Compound & Space group & System & Method & Remark & Result \\
\hline
barium tantalum nickel oxide BaTa₄NiO₁₂ & Pmmm & neutral tantalum-site vacancy (V_Ta), Ta-rich & ML-r2SCAN & - & defect formation energy 15.4 eV \\
VSi₂/c-BN(001) metal-semiconductor junction & - & - & ML-r²SCAN with HSE06 band edges & this method failed a lab check & electron barrier 3.0 eV \\
rutile IrO₂(100)/trigonal SiO₂(011̄1) junction, coincidence cell 3 & - & - & ML-r²SCAN+rVV10 & this method failed a lab check & work of separation 1.9 J/m² \\
HfO₂(101) (tetragonal zirconia type)/Pt₃Sn(111) interface & - & - & ML-r²SCAN+rVV10 with HSE06 band edges & - & electron barrier 2.9 eV \\
amorphous Au44Si39Sc17 oxide & - & - & ML-r2SCAN & a learned potential made the glass & formation energy -2.3 eV/atom \\
Cs₄B₆In₅Sb₆ & F23 & temperature: 300 & ML-r2SCAN & - & mean lattice thermal conductivity with one isotope of each element at 300 K by the Boltzmann equation in r2SCAN 0.32 W/(m K) \\
intermetallic Ba₆In₁₂PtRh₁₈ & C2/m & - & ML-r2SCAN & - & shear modulus 36 GPa \\
Fd-3m ZrW2(110) on Fm-3m Rb2O(111) & - & - & ML-r²SCAN+rVV10 with HSE06 band edges & this method failed a lab check & electron barrier 1.3 eV \\
Sr4Cu2Al3 & C2/m & - & ML-r2SCAN & - & plasma frequency 2.9 eV \\
(112̄3) KBa₇Bi₄Nb₄O₂₄ surface & P6̄m2 & - & ML-PBEsol & - & surface energy 0.7 J/m² \\
barium tin antimonide Ba₅Sn₂Sb₂ & Cmce & - & ML-r²SCAN+rVV10 & - & predicted band gap 0.1 eV \\
B7C2N7 & Cm & (010) surface, from the bulk band edges & ML-HSE06 & - & ionization potential 6.2 eV \\
interface between crystalline HfTaN₂ and a-SiO₂ & - & - & ML-r2SCAN & a learned potential made the glass & unrelaxed work of separation 0.6 J/m² \\
Nb₂O(PO₄)₂ & Cmce & neutral phosphorus-site vacancy (V_P), P-rich & ML-r2SCAN & - & defect formation energy 4.6 eV \\
ordered Zr₀.₈₇₅Ti₀.₁₂₅O₂ & P1 & - & ML-r²SCANh & without LO-TO splitting & top optical phonon 774 cm⁻¹ \\
interface between crystalline Mo₃V and a-Al₂O₃ & - & - & ML-r2SCAN & a learned potential made the glass & unrelaxed work of separation 2.3 J/m² \\